## BiAg2Ge2Sb2 [C2/m]
ML-r²SCAN results
predicted band gap Eg: 0.0 eV

## GeSn (Sn fraction 0.125)/SiGe (Ge fraction 0.5625) heterojunction grown on GaAs(110)
ML-HSE06 + spin-orbit coupling results
remark: this method failed a lab check
CBO (second layer − the first layer): 0.1 eV

## tetragonal TiAl3(001)/orthorhombic Cu2SnTe3(010) junction
ML-r2SCAN+rVV10 results
remark: this method failed a lab check
work of separation: 1.8 J m⁻²

## Am2Mn3As3Pt15 [Imma], Mn–Pt antisite pair, charge: 0
ML-r²SCAN results
energy cost of swapping two nearby atoms: 0.4 eV

## Hf2GeO6 [P42/mnm]
ML-HSE results
clamped-ion dielectric permittivity ε(∞): 4.1

## Ga5Si2H6S7 [P63]
ML-r2SCAN+rVV10 results
electron band mass: 1.6 mₑ

## c-BN(110) contacted by TiS
ML-r2SCAN with HSE06 band edges results
remark: this method failed a lab check
n-type barrier height: 3.0 eV

## KCu3Sn2O6 [C2/m], Re on Cu's site, in the growth that favours it most
ML-r2SCAN with HSE06 band edges results
remark: further charges may be stable
defect formation energy E^f for a mid-gap Fermi level: 4.9 eV

## YZr2AgN [P4/mmm]
ML-r²SCAN results
free-carrier plasma frequency: 3.4 eV

## CsK2Ho(PO4)2 [P-3m1]
ML-HSE results
remark: 4f levels left out
predicted band gap Eg: 6.8 eV

## Li2SrV4O12 [P4/nbm], temp. 300 K
ML-r²SCAN results
κ_lat without phonon-isotope scattering: 2.1 W m-1 K-1

## Cu4Si3 [I-4m2]
ML-r²SCAN results
predicted band gap Eg: 0.0 eV

## Si(100) contacted by MnCoSi, with segregated As
ML-r²SCAN results
interface energy: 2.3 J m⁻²

## Ta56Au30Al14 glass (at.%)
ML-r²SCAN results
remark: a learned potential made the glass; the modulus is about 15% above a fully relaxed glass's
Young's modulus E: 133 GPa

## (11-20) Tb2SeS surface [R-3m]
an ML model of the study of adsorption in HSE06+D4 (starting from r2SCAN's structures) results
energy of adsorption of oxygen from D4-corrected HSE06: -2.0 eV

## BiGaO3/LaAlO3 on SrTiO3(001)
an ML model of a dielectric-dependent hybrid + spin-orbit coupling results
remark: this method failed a lab check
CBO (second layer − the first layer): 1.3 eV

## (110) Sc4BeN4 surface [I4/m]
ML-GGA-PBEsol results
surface energy γ: 1.5 J m⁻²

## ZnSnO3 [R-3], Al on Zn's site
ML-HSE results
remark: further charges may be stable
(+/0) thermodynamic transition level above the valence band edge: 3.4 eV

## Y2GeSe [Cmmm]
ML-HSE results
predicted band gap Eg: 0.0 eV

## Cs4Y4Np2Te9S3 [C2/m]
ML-r²SCAN results
electron band mass: 4 mₑ

## CrRh2Cu [Pmmm]
ML-r²SCAN results
predicted band gap Eg: 0.0 eV

## Ag3TiS4 [I-42m]
ML-r²SCAN results
ΔHf: -0.6 eV per atom

## Ce2Y4Te3S6 [Pna21]
ML-HSE06 with spin-orbit coupling results
predicted band gap Eg: 1.7 eV

## KCuSe4 [P212121]
ML-r2SCAN+rVV10, quasi-harmonic to first order results
r2SCAN-calculated average linear thermal expansivity at room temperature: 23 ppm/K